Estimates, from a fitted model

For each compound: ML-estimated bandgap [eV]; ML-estimated static dielectric constant; ML-estimated highest phonon frequency [cm⁻¹]; ML-estimated formation enthalpy [eV/atom]; ML-estimated bulk modulus B [GPa]
Mg0.24Zn0.76O 3.79 7.5 589 -2.1 134
CsDy2Li3Te5 1.57 13 280 -1.4 25.9
ZrH2O7 4.59 7.8 2409 -1.4 39.3
Ba2MnAg1.78Se2Cl0.08O2 1.21 19 406 -1.8 60
Sr2K3C6N6O6F 5.25 6.9 1852 -1.4 36.0
Nb4Sb3Se2NO21 3.38 18 1056 -1.9 64
Nd0.98La0.02B3O6 6.78 9 1445 -3.1 137
RbGeBr0.18Cl2.82 3.57 9 326 -1.5 12.2